Estimates for ideal, clean interfaces

| Compound | Method | Remark | Separation work [J/m^2] |
|---|---|---|---|
| Sc2C(0001) grown on AgInS2(101) | ML-r2SCAN+rVV10 | this method failed a lab check: work of separation | 2.9 |
| Cmcm NbB(001) on F-43m ZnS(110) | ML-r2SCAN+rVV10 | this method failed a lab check: work of separation | 1.7 |
| cubic PbTiO3(100) grown on CuInSe2(110) | ML-r2SCAN+rVV10 | - | 0.7 |
| V(100) grown on KAuO2(010) | ML-r2SCAN+rVV10 | this method failed a lab check: work of separation | 0.3 |
| I41md TaP(001) on R-3m Al4C3(0001) | ML-r2SCAN+rVV10 | this method failed a lab check: work of separation | 2.5 |
| Fm-3m Ir(110) on Fd-3m YIr2(110) | ML-r2SCAN+rVV10 | - | 5.9 |
| Pnma NiSi(001) on I4/m Nb5Te4(100) | ML-r2SCAN+rVV10 | - | 0.9 |
| hexagonal C(0001) grown on CuAlTe2(110) | ML-r2SCAN+rVV10 | this method failed a lab check: work of separation | 0.3 |
| ZrRu(110) grown on LaRh(010) | ML-r2SCAN+rVV10 | - | 2.3 |
| Mo2B(101) grown on cubic La(111) | ML-r2SCAN+rVV10 | - | 3.3 |
| I4/mmm TiAl3(001) on I-4 ZnAl2Se4(001) | ML-r2SCAN+rVV10 | this method failed a lab check: work of separation | 1.8 |
| HoRh(110) grown on SrMg2Bi2(10-11) | ML-r2SCAN+rVV10 | this method failed a lab check: work of separation | 1.3 |
| Si(111) grown on BiO2(001) | ML-r2SCAN+rVV10 | - | 3.7 |
| Fm-3m Rh2P(110) on Pca21 CoAsS(010) | ML-r2SCAN+rVV10 | this method failed a lab check: work of separation | 1.7 |
| P-6m2 NbN(10-11) on Imm2 Cu2GeTe3(010) | ML-r2SCAN+rVV10 | - | 2.1 |
| ZrTe5(010) grown on KErS2(0001) | ML-r2SCAN+rVV10 | this method failed a lab check: work of separation | 0.3 |